According to ML-r2SCAN+rVV10, against HSE06's band edges, S on Cl's site in HfW3Cl10 (C2/m) has a min(E$_{T}$ − E$_{V}$, E$_{C}$ − E$_{T}$) for the deepest defect level of 1.3 eV. At the ML-r2SCAN+rVV10, against HSE06's band edges level, P at the Se position (P$_{\mathrm{Se}}$) in InNaSe$_{2}$ (R-3m) shows a min(E$_{T}$ − E$_{V}$, E$_{C}$ − E$_{T}$) for the deepest defect level of 0.7 eV. At the ML-r2SCAN+rVV10, against HSE06's band edges level, Ge on Cd's site in Cd3Te2S (P3m1) shows a min(E$_{T}$ − E$_{V}$, E$_{C}$ − E$_{T}$) for the deepest defect level of 0.32 eV. At the ML-r2SCAN+rVV10, against HSE06's band edges level, a Br vacancy (V$_{\mathrm{Br}}$) in Br$_{4}$O$_{4}$Sn$_{3}$ (C2/c) shows a min(E$_{T}$ − E$_{V}$, E$_{C}$ − E$_{T}$) for the deepest defect level of 0.8 eV. According to ML-r2SCAN+rVV10, against HSE06's band edges, interstitial H in CuHg2Be2GaTe6 (P2221) has a min(E$_{T}$ − E$_{V}$, E$_{C}$ − E$_{T}$) for the deepest defect level of 0.5 eV. At the ML-r2SCAN+rVV10, against HSE06's band edges level, interstitial Fe (Fe$_{\mathrm{i}}$) in Al$_{6}$GaSb$_{7}$ (P6$_{3}$) shows a min(E$_{T}$ − E$_{V}$, E$_{C}$ − E$_{T}$) for the deepest defect level of 0.39 eV. At the ML-r2SCAN, against HSE06's band edges level, interstitial Al in CdZnGe2P4 (I-4) shows a min(E$_{T}$ − E$_{V}$, E$_{C}$ − E$_{T}$) for the deepest defect level of 0.7 eV. According to ML-r2SCAN, against HSE06's band edges, N at the O position (N$_{\mathrm{O}}$) in BaBiInO$_{6}$W (P2$_{1}$/m) has a min(E$_{T}$ − E$_{V}$, E$_{C}$ − E$_{T}$) for the deepest defect level of 0.7 eV. According to ML-r2SCAN+rVV10, against HSE06's band edges, interstitial H in Sb2S3 (R-3m) has a min(E$_{T}$ − E$_{V}$, E$_{C}$ − E$_{T}$) for the deepest defect level of 0.16 eV. At the ML-r2SCAN, against HSE06's band edges level, In on Ga's site in Sr5Ga6O14 (P21/c) shows a min(E$_{T}$ − E$_{V}$, E$_{C}$ − E$_{T}$) for the deepest defect level of 0.8 eV. According to ML-r2SCAN, against HSE06's band edges, N at the S position (N$_{\mathrm{S}}$) in Mg$_{2}$S$_{3}$Zn (Cc) has a min(E$_{T}$ − E$_{V}$, E$_{C}$ − E$_{T}$) for the deepest defect level of 1.0 eV. According to ML-r2SCAN, against HSE06's band edges, interstitial H (H$_{\mathrm{i}}$) in germanium dioxide (C2/c) has a min(E$_{T}$ − E$_{V}$, E$_{C}$ − E$_{T}$) for the deepest defect level of 0.9 eV.